Surrogate-model predictions for known or invented materials (not simulated directly):

Calculations on cubic Zr6Re7Al16 in Fm-3m with ML-r2SCAN yield an average volume per atom of 16.3 Å³ per atom.